# Surrogate-model predictions for materials that may not exist (not first-principles results)

formula & method & remark & work per unit area to separate the interface without relaxation [J m-2] \\
\hline
crystalline RePt on an a-HfO2 substrate & ML-r2SCAN & a learned potential made the glass & 2.10 \\
Pt3Pb on an a-ZrO2 substrate & ML-r2SCAN & a learned potential made the glass & 0.74 \\
largely disordered SrMg on an a-Al2O3 substrate & ML-r2SCAN & a learned potential made the glass & 2.68 \\
crystalline MoRe on amorphous Al2O3 with 2 O/nm² between them & ML-r2SCAN & a learned potential made the glass & 2.09 \\
crystalline Ir3Ag on an a-HfSiO4 substrate, with 4.5 interfacial O atoms per nm² & ML-r2SCAN & a learned potential made the glass & 1.11 \\
Ru3Hf on an a-Al2O3 substrate, with 2 interfacial O atoms per nm² & ML-r2SCAN & a learned potential made the glass & 2.64 \\
W3Os on amorphous HfSiO4 & ML-r2SCAN & a learned potential made the glass & 1.83 \\
RuTa on an a-Al2O3 substrate, with 7 interfacial O atoms per nm² & ML-r2SCAN & a learned potential made the glass & 2.23 \\
CoTi on an a-HfO2 substrate & ML-r2SCAN & a learned potential made the glass & 3.41 \\
Hf3Ti on an a-HfSiO4 substrate & ML-r2SCAN & a learned potential made the glass & 3.20 \\
AuCo on an a-SiO2 substrate & ML-r2SCAN & a learned potential made the glass & 0.07 \\
Fe3Sn on an a-HfO2 substrate & ML-r2SCAN & a learned potential made the glass & 0.47 \\
Ti3Mo on an a-Al2O3 substrate, with 2 interfacial O atoms per nm² & ML-r2SCAN & a learned potential made the glass & 3.22 \\
crystalline PdZn on an a-HfSiO4 substrate, with 4.5 interfacial O atoms per nm² & ML-r2SCAN & a learned potential made the glass & 2.00 \\
Ti3Tc on amorphous SiO2 & ML-r2SCAN & a learned potential made the glass & 3.02 \\
crystalline Ru3Zr on an a-HfO2 substrate & ML-r2SCAN & a learned potential made the glass & 3.27 \\
crystalline MoN on an a-SiO2 substrate & ML-r2SCAN & a learned potential made the glass & 1.12 \\
MnHf on an a-HfO2 substrate & ML-r2SCAN & a learned potential made the glass & 3.58 \\
BiRh on an a-Al2O3 substrate & ML-r2SCAN & a learned potential made the glass & 0.12 \\
Ta3Zn on an a-Al2O3 substrate & ML-r2SCAN & a learned potential made the glass & 1.92 \\
crystalline WZrN2 on an a-HfO2 substrate, with 4.5 interfacial O atoms per nm² & ML-r2SCAN & a learned potential made the glass & 4.59 \\
crystalline AlOs on an a-HfO2 substrate & ML-r2SCAN & a learned potential made the glass & 2.73 \\
Pd on amorphous Al2O3 & ML-r2SCAN & a learned potential made the glass & 1.03 \\
CrIn on amorphous Al2O3 & ML-r2SCAN & a learned potential made the glass & 0.48 \\
largely disordered PbSn on an a-ZrO2 substrate & ML-r2SCAN & a learned potential made the glass & 0.46 \\
Zr3Rh on an a-SiO2 substrate & ML-r2SCAN & a learned potential made the glass & 2.82 \\
crystalline AgIr on an a-ZrO2 substrate, with 2 interfacial O atoms per nm² & ML-r2SCAN & a learned potential made the glass & 1.98 \\
crystalline IrZn on an a-ZrO2 substrate & ML-r2SCAN & a learned potential made the glass & 1.58 \\
CdMg on an a-HfO2 substrate, with 2 interfacial O atoms per nm² & ML-r2SCAN & a learned potential made the glass & 2.82 \\
ScTl on an a-SiO2 substrate & ML-r2SCAN & a learned potential made the glass & 1.20 \\
Co3Ta on amorphous SiO2 & ML-r2SCAN & a learned potential made the glass & 1.37 \\
crystalline WN on an a-SiO2 substrate & ML-r2SCAN & a learned potential made the glass & 1.08 \\